Neural-network predictions for known or invented materials.

| crystal | symmetry | system | functional | defect formation enthalpy ΔHf [eV] |
|---|---|---|---|---|
| MoIrTeO6 | P-31c | neutral vacancy on the Te sublattice (VTe), Te-rich | ML-r²SCAN | 1.12 |
| CuCd2GaSe4 | I-42m | neutral vacancy on the Se sublattice (VSe), Se-rich | ML-r²SCAN | 2.71 |
| Na7Ca8AgN8 | Cmc21 | neutral N vacancy, N-rich | ML-r²SCAN | 1.15 |
| MgRh3Be | Pm-3m | neutral Mg vacancy, Mg-rich | ML-r²SCAN | 3.34 |
| BiVO2 | C2/m | neutral vacancy on the Bi sublattice (v_Bi), Bi-rich | ML-r²SCAN+U | 0.30 |
| Ga4VN4 | I4/m | neutral vacancy on the N sublattice (v_N), N-rich | ML-r²SCAN | 1.82 |
| NdTaO4 | Pnna | neutral vacancy on the Nd sublattice (VNd), Nd-rich | ML-r²SCAN | 14.14 |
| Si3As2 | P63/mmc | neutral vacancy on the As sublattice (VAs), As-rich | ML-r²SCAN | 3.05 |
| Zr5N4H8 | P-1 | neutral N vacancy, N-rich | ML-r²SCAN | 3.11 |
| P6O13 | Fmmm | neutral vacancy on the O sublattice (VO), O-rich | ML-r²SCAN | 3.08 |
| Mg4Te3S | I-42m | neutral vacancy on the Mg sublattice (VMg), Mg-rich | ML-r²SCAN+rVV10 | 4.57 |
| LiCaAs | P4/nmm | neutral vacancy on the Ca sublattice (VCa), Ca-rich | ML-r²SCAN | 4.03 |
| Ca2RuPtN | P4/mmm | neutral Ca vacancy, Ca-rich | ML-r²SCAN | 3.11 |
| La2PrP3S3 | Pbcn | neutral vacancy on the S sublattice (VS), S-rich | ML-r²SCAN+rVV10 | 4.04 |
| MgLu2O4 | Pnma | neutral vacancy on the O sublattice (VO), O-rich | ML-r²SCAN | 6.64 |
| Al10Ga3Au2 | C2/m | neutral vacancy on the Ga sublattice (VGa), Ga-rich | ML-r²SCAN | 0.53 |
| SrIrO3 | C2/c | neutral vacancy on the Sr sublattice (VSr), Sr-rich | ML-r²SCAN | 6.69 |
| MnIn2Se3S | P1 | neutral In vacancy, In-rich | ML-r²SCAN+rVV10 | 3.88 |
| Ca2ZnSiNi2Au4 | Ima2 | neutral vacancy on the Au sublattice (VAu), Au-rich | ML-r²SCAN | 1.03 |
| Li2AlV3S8 | C2/m | neutral Li vacancy, Li-rich | ML-r²SCAN | 2.87 |
| CuSiPTe | C2 | neutral Si vacancy, Si-rich | ML-r²SCAN+rVV10 | 1.54 |
| Au2Pd3 | Cm | neutral vacancy on the Au sublattice (VAu), Au-rich | ML-r²SCAN | 1.04 |
| Cd3Ti3O8 | Cmcm | neutral vacancy on the O sublattice (VO), O-rich | ML-r²SCAN | 4.32 |
| Cu3W2O9 | P-1 | neutral O vacancy, O-rich | ML-r²SCAN | 2.70 |